Estimated by a model fitted to DFT

| Formula | Symmetry | System | Functional | Migration barrier [eV] |
|---|---|---|---|---|
| BN | F-43m | Ge migration by the interstitial mechanism, zinc-blende, charge +1 | ML-estimated r2SCAN | 2.41 |